Output of a DFT surrogate:

Compound, Symmetry, Case, Theory, Work function [eV]
Rh2Os, I4/mmm, (001) surface, ML-r2SCAN, 4.7